Estimates, from a fitted model

Columns: ML-estimated energy gap [eV]; ML-estimated static dielectric constant; ML-estimated volume per atom [Å^3]; ML-estimated incompressibility [GPa]; ML-estimated characteristic Debye temperature [kelvin]
Li0.98Ag0.02MgP: 2.15 12 18.2 53 550
CoGeS: 0.40 33 14.4 128 520
Fe3Ti2(SiO4)3: 1.85 13 10.3 152 600
Cu10Cd2Sb4Te13: 0.60 18 27 40.1 190
Ba1.88Hg0.12SnTe5: 0.81 18 36 26.4 160
ZnSe0.66S0.34: 2.87 9 22 70 290
La3.16Nd0.84FeSb2S10: 0.89 25 23 60 270
In0.04Ga0.96AgS2: 2.64 8 21 65 250
HgHI: 3.21 10 28 11.5 92
SnS0.06Te0.94 (space group No. 225): 0.23 180 31 38.5 200
Na3Rb1.7AsBi0.3Se11 (space group No. 9): 1.72 10 29 17.3 160
Mn(BiS2)2 (space group No. 135): 0.84 34 24 35.4 190
EuIr4In2Si4: 0.31 29 17.6 159 300
NaRbSO4: 7.31 6.2 14.9 35.1 340
Cs4Ge(PO3)4 (space group No. 29): 6.14 6.5 18.4 29.5 260
Rb2GeI2Br4: 1.73 7.9 36 12.6 120
Nd2V2Br2O7: 2.70 13 16.8 71 320
NdHg0.1Zn0.9AsO: 1.75 24 18.5 83 300
Rb0.4Cs0.6Br: 6.86 5.9 41 14.6 140
CaY2Cu2O6 (space group No. 139): 1.68 20 12.2 126 450
Ga2Li2S6Sn: 3.13 9 22 33.0 280
Bi1.24Ga0.76Te1.69Se1.31: 0.41 55 30 34.7 160
NaSrCO3F: 6.38 12 14.3 55 380
ZrAg2H2S2O6: 3.48 12 13.1 43.4 260